Values estimated by a neural network for materials that may not exist (not first-principles results):

At the ML-r²SCAN+rVV10 with HSE06 band edges level, TiAl(101) on Y2O3(110) (bixbyite structure) shows an electron barrier of 1.52 eV. At the ML-HSEsol level, SrPb4O5 (strontium lead oxide) in P4/n, No. 85 shows a static dielectric constant of 11.6.